Machine-learning estimates, not calculations

## P6/mmm NdGa2(10-12) on Fd-3m ZnGa2O4(100)
ML-r2SCAN+rVV10 results
remark: this method failed a lab check: work of separation
W_sep: 2.99 J/m^2

## AlB2-type ThNi2(10-10) grown on L12 NbRh3(111)
ML-r2SCAN+rVV10 results
W_sep: 4.13 J/m^2

## B2 VTc(110) grown on rhombohedral TlBiS2(10-14)
ML-r2SCAN+rVV10 results
remark: this method failed a lab check: work of separation
W_sep: 2.95 J/m^2

## cubic LaMg2(111) grown on hexagonal NiSb(10-10)
ML-r2SCAN+rVV10 results
W_sep: 2.32 J/m^2

## P-3m1 CaCd2As2(0001) on F-43m GaN(110)
ML-r2SCAN+rVV10 results
W_sep: 0.93 J/m^2

## monoclinic TaTe2(20-1) grown on monoclinic V2O5(001)
ML-r2SCAN+rVV10 results
remark: this method failed a lab check: work of separation
W_sep: 0.37 J/m^2

## cubic AlAs(110) grown on cubic RbAu(110)
ML-r2SCAN+rVV10 results
W_sep: 0.81 J/m^2

## fluorite-type PtIn2(110) grown on FeB-type ZrGe(110)
ML-r2SCAN+rVV10 results
W_sep: 1.91 J/m^2

## rock-salt LiF(100) grown on tetragonal AgIn5Se8(001)
ML-r2SCAN+rVV10 results
W_sep: 0.25 J/m^2

## orthorhombic Pd2B(010) grown on orthorhombic TlAgTe(100)
ML-r2SCAN+rVV10 results
remark: this method failed a lab check: work of separation
W_sep: 1.4 J/m^2

## hexagonal Ti(0001) grown on hexagonal LaGa2(0001)
ML-r2SCAN+rVV10 results
W_sep: 3.55 J/m^2

## Cmcm YSi(111) on P3121 Te(10-10)
ML-r2SCAN+rVV10 results
remark: this method failed a lab check: work of separation
W_sep: 1.41 J/m^2